Machine-learning estimates, not calculations

compound  theory  remark  interfacial work of separation [J m⁻²]
ε-GaSe(0001)/monoclinic MnPS3(001) stack  surrogate r²SCAN+rVV10  -  0.2
face-centered cubic Th(100)/orthorhombic SrHfO3(101) stack  surrogate r²SCAN+rVV10  this method failed a lab check: work of separation  1.41
cubic Pd3Sn(100)/cubic CuBr(100) stack  surrogate r²SCAN+rVV10  this method failed a lab check: work of separation  1.34
Cu3Au-type VIr3(100)/cubic ZrN(100) stack  surrogate r²SCAN+rVV10  -  3.57
hexagonal PtSb(10-10)/body-centered cubic Ta(110) stack  surrogate r²SCAN+rVV10  -  3.15
tetragonal Zr3Si(100)/cubic ZrRh3(100) stack  surrogate r²SCAN+rVV10  -  4.94
α-Ti3AlC2(0001)/rhombohedral Ti8C5(0001) stack  surrogate r²SCAN+rVV10  -  5.41
I4/mcm Mo5Si3(100) on P-31c Ti3O(10-10)  surrogate r²SCAN+rVV10  -  4.27
cubic TbHg(110)/FeB-type ZrGe(010) stack  surrogate r²SCAN+rVV10  -  2.41
Sb(0001) on MoSi2(110)  surrogate r²SCAN+rVV10  this method has passed no lab check, and failed one on pairs that react  1.29
tetragonal Zr2Si(101)/H-phase Ti2AlN(0001) stack  surrogate r²SCAN+rVV10  -  3.71
Fm-3m VH2(110) on R-3c AlF3(01-12)  surrogate r²SCAN+rVV10  this method failed a lab check: work of separation  0.87
CuAu-I-type MnPt(001)/β-ZrMo2O8(001) stack  surrogate r²SCAN+rVV10  this method failed a lab check: work of separation  2.22
hexagonal MoN(10-10)/cubic SrO(100) stack  surrogate r²SCAN+rVV10  this method failed a lab check: work of separation  0.83
Sb(0001) on OsB2(110)  surrogate r²SCAN+rVV10  this method has passed no lab check, and failed one on pairs that react  1.24
Pm-3m ThRh3(100) on I-42d CuInSe2(101)  surrogate r²SCAN+rVV10  this method failed a lab check: work of separation  2.89
cubic GaN(100)/chalcopyrite-type ZnSnSb2(100) stack  surrogate r²SCAN+rVV10  -  2.48
A15 Cr3Si(100)/hexagonal FeSn(0001) stack  surrogate r²SCAN+rVV10  -  4.39
Fd-3m YRh2(110) on Fm-3m NiSi2(110)  surrogate r²SCAN+rVV10  -  3.63
cubic LaZn(110)/cubic Cs2PtCl6(110) stack  surrogate r²SCAN+rVV10  this method failed a lab check: work of separation  1.5
P63/mmc ZrNi3(10-10) on Fm-3m YSe(100)  surrogate r²SCAN+rVV10  -  2.25
tetragonal TiH2(101)/monoclinic HfTe3(001) stack  surrogate r²SCAN+rVV10  -  0.83
Ni(001) on HfN(001)  surrogate r²SCAN+rVV10  this method has passed no lab check, and failed one on pairs that react  3.75
rhombohedral Ni3S2(21-31)/orthorhombic ThSe2(101) stack  surrogate r²SCAN+rVV10  this method failed a lab check: work of separation  0.5
Tl(0001) on Zr-terminated SrZrO3(101)  surrogate r²SCAN+rVV10  this method failed a lab check: a work of adhesion's change between two substrates  0.62
body-centered cubic V(110)/tetragonal CoPt(100) stack  surrogate r²SCAN+rVV10  -  5.3
tetragonal Sn(100)/cubic Si(100) stack  surrogate r²SCAN+rVV10  this method failed a lab check: work of separation  1.55
cubic CoSi2(110)/cubic HfW2(111) stack  surrogate r²SCAN+rVV10  -  4.74
K(110) on Ti-terminated Ti2GaC(0001)  surrogate r²SCAN+rVV10  this method has passed no lab check, and failed one on pairs that react  0.89
Cu(001) on Sr-terminated SrVO3(001)  surrogate r²SCAN+rVV10  this method has passed no lab check, and failed one on pairs that react  1.01
Cmmm BiTi8O7(010) on P63/mmc Ti3Al(0001)  surrogate r²SCAN+rVV10  -  2.76
face-centered cubic Pt(111)/tetragonal ZrSiS(001) stack  surrogate r²SCAN+rVV10  -  2